Approximate values: calculated results with some random noise added.

With approximate hybrid DFT (HSE06), the metastable transition level above valence band (+1/0) for the vacancy–carbon complex (VN–CN) in β-Si$_{3}$N$_{4}$ (P6$_{3}$/m) is about 1.54 eV.
Approximate hybrid DFT (HSE06) puts the metastable transition level above valence band (0/-1) for an interstitial hydrogen atom (H$_\text{i}$) in ZnSe at about 1.14 eV.
This section concerns the vacancy–tantalum complex (VO–TaHf) in HfZrO$_{4}$ (Pc, an ordered alloy), whose metastable transition level above valence band (-3/-4) in approximate hybrid DFT (HSE06) is 5.81 eV.
Within approximate hybrid DFT (HSE06), the metastable transition level above valence band (-2/-3) for the carbon–aluminum complex (CO–AlZr) in m-ZrO$_{2}$ comes to about 3.5 eV.
With approximate DFT (r2SCAN), the metastable transition level above valence band (-1/-2) for Al on Zr's site next to Y on Hf's site in HfZrO4 (Pc, an ordered alloy) is about 0.58 eV.
Q: What is the approximate DFT (r2SCAN) metastable transition level above valence band (0/-1) for carbon incorporated on the silicon sublattice (CSi) in β-Si$_{3}$N$_{4}$ (P6$_{3}$/m)? A: 4.12 eV.
We consider a titanium-site vacancy (VTi) in antiferrodistortive SrTiO$_{3}$ (remark: sensitive to the host's soft mode; the perfect host can distort, which the reference lacks; the host may rearrange around v_Ti(0); v_Ti can rearrange into a lower defect), for which the approximate hybrid DFT (HSE06) metastable transition level above valence band (0/-1) is 1.39 eV.
Next is C on O's site next to Si on Al's site in α-Al2O3 (R-3c) (remark: C_O–Si_Al(+5) has rearranged away from the named sites; C_O–Si_Al(+5) may not be converged; the host may rearrange around C_O–Si_Al(+5)), where approximate DFT (r2SCAN) puts the metastable transition level above valence band (+5/+4) at about 0.20 eV.
When the hydrogen–vacancy complex (H$_\text{i}$–V$_\text{Hf}$) in hafnon (HfSiO$_{4}$) is treated with approximate hybrid DFT (HSE06), the metastable transition level above valence band (-1/-2) is about 2.1 eV.
Estimated metastable transition level above valence band (+2/+1) for the nitrogen–arsenic complex (N$_\text{i}$–As$_\text{N}$) in GaN (approximate DFT (r2SCAN)): 0.63 eV.
Checked the approximate DFT (r2SCAN) metastable transition level above valence band (+2/+1) for the zirconium–carbon complex (ZrAl–CAl) in α-Al$_{2}$O$_{3}$ (R-3c) and got 3.78 eV.
We consider Cl on O's site next to Mg on Al's site in alpha-Al2O3 (R-3c), for which the approximate hybrid DFT (HSE06) metastable transition level above valence band (+1/0) is 0.5 eV.
The approximate DFT (r2SCAN) value of the metastable transition level above valence band (+1/0) for the nitrogen–aluminum complex (NO–AlY) in cubic Y$_{2}$O$_{3}$ (Ia-3) is 1.60 eV.
Estimated metastable transition level above valence band (+5/+4) for the hafnium–carbon complex (HfZr–CO) in baddeleyite (ZrO$_{2}$) (approximate hybrid DFT (HSE06)): about 1.71 eV.
With exchange and correlation described by approximate hybrid DFT (HSE06), the metastable transition level above valence band (+6/+5) for the tin–sulfur complex (SnHf–SO) in monoclinic HfO$_{2}$ (remark: the host may rearrange around S_O–Sn_Hf(+6); S_O–Sn_Hf(+6) may not be converged; a level of S_O–Sn_Hf may be missing) is 1.88 eV.
